# Output of a DFT surrogate (not simulated directly)

We ran ML-r2SCAN+D3 on a-GeAsTeSe (atomic ratio Ge:As:Te:Se = 29:35:10:26) (remark: a learned potential made the glass) and found that its estimated gap without tail states is 1.26 eV. We ran ML-r2SCAN meta-GGA on a (10-2)-oriented surface of Tl3LaO6 (space group P2_1/m, #11) and found that its adsorption energy of CO by r2SCAN is -0.67 eV. We ran ML-r2SCAN+rVV10 with HSE06 band edges on Fm-3m NbN(100) deposited on Pmn2_1 Cu2HgSiSe4(010) (remark: this method failed a lab check) and found that its electron barrier is 0.09 eV. When a-Li–La–Si–P–O (20.5 at.% Li, 15 at.% La, 6.8 at.% Si, 3.2 at.% P and 54.4 at.% O) is calculated with ML-r2SCAN+rVV10 (remark: a learned potential made the glass), the formation energy is -3.10 eV/atom. We ran ML-r2SCAN meta-GGA on Na5Hg6P2Br7Cl4 (space group Pm) and found that its formation energy is -1.08 eV/atom. We ran ML-r2SCAN+rVV10 on Al2BiAs (space group R-3m, #166) and found that its plasma frequency is 3.82 eV. We ran ML-r2SCAN, quasi-harmonic to first order on Ti2SbSi3 (space group Pmma, #51) and found that its mean linear thermal expansion at 300 K by r2SCAN is 10.4 10⁻⁶/K. When Bi3PTe2 (space group C2/c, #15) is calculated with ML-r2SCAN+rVV10, the estimated band gap is 0.00 eV. We ran ML-r2SCAN meta-GGA on the (103) surface of Ta4Cu3Sb2O18 (space group Immm) (from the bulk band edges) and found that its ionization energy is 6.94 eV. We ran ML-r2SCAN+rVV10 with HSE06 band edges on Fm-3m Ag(111) deposited on Cmcm KCuO2(110) (remark: this method failed a lab check) and found that its electron barrier is 0.53 eV. When the (100) surface of Zn2BeSe3 (space group I-4m2) (from the bulk band edges) is calculated with ML-HSE06 hybrid DFT, the ionization energy is 6.24 eV. When a (100)-oriented surface of Ba3AlN3 (space group P2_1/c, #14) is calculated with ML-r2SCAN+rVV10, the ionization energy is 1.53 eV. When MgNiPdO4 (space group C2/m, #12) is calculated with ML-r2SCAN+U, the formation energy is -1.42 eV/atom. When GdTbO3 (space group P63cm) is calculated with ML-r2SCAN meta-GGA (remark: without LO-TO splitting), the highest zone-center phonon frequency is 611 cm-1. When a V(110) contact to 1L MoS2 is calculated with ML-r2SCAN+rVV10, the unrelaxed work of separation is 2.55 J/m². We ran ML-r2SCAN+rVV10 with HSE06 band edges on Pmn21 Te2SO7(010) on Fm-3m BaS(100) and found that its valence offset (film less substrate) is -3.91 eV. We ran ML-r2SCAN+rVV10 on a-In–Zn–Al–Ta–O (23.9 at.% In, 9.3 at.% Zn, 4.1 at.% Al, 3.2 at.% Ta and 59.4 at.% O) (remark: a learned potential made the glass) and found that its Young's modulus is 107 GPa. When GePO3N (space group P1) (at 300 K) is calculated with ML-r2SCAN meta-GGA, the isotopically pure lattice thermal conductivity is 14.2 W/(m K). We ran ML-r2SCAN+rVV10 on RbKPbCl6 (space group P312) and found that its mean electron effective mass is 1.61 m_e. We ran ML-r2SCAN+rVV10 with HSE06 band edges on the P6_3/mmc WSe2(0001)/F-43m ErNiSb(110) heterojunction, coincidence cell 2 (remark: 4f levels left out) and found that its valence offset (film less substrate) is -0.85 eV. We ran ML-r2SCAN meta-GGA on HfTaPd4 (space group F-43m) and found that its plasma frequency is 4.01 eV. When a Zr5Ge3 contact on O-terminated diamond(001) is calculated with ML-r2SCAN with HSE06 band edges (remark: this method failed a lab check), the electron barrier is 3.20 eV. When a Cu(100) contact to 1L SnSe is calculated with ML-r2SCAN+rVV10, the unrelaxed work of separation is 1.19 J/m². We ran ML-r2SCAN meta-GGA on a solid solution of lanthanum in aluminum at a temperature of 900 K and found that its free energy of segregation to grain boundaries is -1.78 eV. We ran ML-r2SCAN meta-GGA on YNb2Sb (space group Fm-3m, #225) and found that its phonon-limited resistivity at 300 K is 56 μΩ cm. We ran ML-r2SCAN meta-GGA on Ca2Al4Bi3SbO14 (space group P2_12_12_1, #19) (temperature: 300) and found that its mean lattice thermal conductivity with one isotope of each element at 300 K by the Boltzmann equation in r2SCAN is 1.78 W/(m K). When a dilute Sc dopant in Pb (elemental lead) (space group I4/mmm, #139) is calculated with ML-r2SCAN meta-GGA, the heat of solution from its element is -0.40 eV. We ran ML-r2SCAN+rVV10 on amorphous Sb30Ge11Te39S20 (remark: a learned potential made the glass) and found that its Young's modulus is 21.0 GPa. We ran ML-r2SCAN meta-GGA on V3ZnB8 (space group P6/mmm) and found that its plasma frequency is 3.59 eV. We ran ML-r2SCAN meta-GGA on KMo2O5 (space group Immm) (remark: without LO-TO splitting) and found that its highest zone-center phonon frequency is 772 cm-1. When a solid solution of tin in copper at a temperature of 400 K is calculated with ML-r2SCAN meta-GGA, the free energy of segregation to grain boundaries is -0.63 eV. When the (100) surface of EuRuO3 (space group I4/mcm) is calculated with ML-r2SCAN meta-GGA, the adsorption energy of CH3 by r2SCAN is 0.05 eV.